According to ML-HSE06, Ca2O5Y2 in #63 has an estimated electronic band gap of 5.07 eV.

According to ML-r2SCAN+rVV10, MgNi25P8Ti3 in #6 has a formation energy per atom of -0.56 eV atom⁻¹.

At the ML-HSE06 level, the (0 0 1) surface of B8Co3Cu9O24 in #1 (from the bulk band edges) shows a valence band maximum below the vacuum level of 6.93 eV.

According to ML-r2SCAN+rVV10, a tetragonal strontium orthotitanate (001)/rhombohedral nickel bromide (0001) stack (remark: this method failed a lab check) has a work of separation of 0.37 J/m2.

According to ML-HSE06, interstitial S (S_{i}) in Be10Ca5S3Se12 in #71 (remark: further charges may be stable) has a (+/0) thermodynamic transition level above the valence band edge of 0.22 eV.

According to ML-r2SCANh, Cu2SnTe3 in Cc has an ε_inf of 15.5.

At the ML-r²SCAN level, Ge5Si2Tb4 in #123 shows a formation energy per atom of -0.69 eV atom⁻¹.

According to ML-r2SCAN+rVV10 with HSE06 band edges, the single-layer h-BN/tin(100) interface (remark: this method failed a lab check) has an electron Schottky barrier of 2.83 eV.

At the ML model of a learned potential level, Si0.76Al0.2Sr0.04O1.86 glass shows a ρ_mass of 2.36 g/cm^3.

At the ML-r²SCAN level, In3TeO6 in Ia-3 shows a shear modulus of 48.2 GPa.

At the ML-r²SCAN level, NOSb in #14 shows an electron effective mass of 0.66 m_0.

At the ML-r2SCAN with HSE06's shift level, Hf0.4Zr0.23La0.22Ti0.15O1.89 glass (remark: a learned potential made the glass; this method failed a lab check) shows an estimated Tauc bandgap E_g of 4.55 eV.